Estimates, from a fitted model

# ML-estimated lattice thermal conductivity [W/(m K)]; ML-estimated rigidity [gigapascals]; ML-estimated melting point [kelvin]
Rb$_3$Hf$_2$P$_5$S$_{18}$ = 0.71 11 1029
TiTeO = 5.00 25 1436
SiBiS3 = 1.80 17 1017
NaAlSb2 = 1.34 17 876
Gd$_{0.9}$Fe$_{3.68}$Ru$_{0.32}$Sb$_{12}$ = 1.36 56 1186
PdSbTb = 4.31 44 1759
HfTeS = 3.06 23 1693
Sr$_2$P$_7$Ru$_{12}$ = 5.1 90 1841